crystal  symmetry  system  theory  result
sodium manganese oxide Na4MnO3  #9  at 300 K  ML-r2SCAN+U  lattice thermal conductivity in 100 nm grains 1.57 W/(m K)
AgGaSiO4  I-4  -  ML-DFT-r2SCAN  vibrational free energy (100 K) 73.9 meV/atom
intermetallic La11Ni4Cu9  #65  -  ML-DFT-r2SCAN  spin polarisation at Fermi level 2 %
intermetallic Zr3Ni8Sc  #160  -  ML-DFT-r2SCAN  size of the spin polarisation at Fermi level 12.2 %
calcium cobalt manganese fluoride CaCoMnF6  #163  -  ML-r2SCAN+U  volume 13.6 Å³/atom
K2Ni3W4O16  I41/amd  -  ML-DFT-r2SCAN  predicted least direct gap 2.83 eV
intermetallic La15Pd4Pt2Rh3  #12  -  ML-DFT-r2SCAN  plasmonic quality −ε1/ε2 at 633 nm 0.32
La2NiPdN  P4/mmm  -  ML-DFT-r2SCAN  interband ε2 (3 eV) 9.0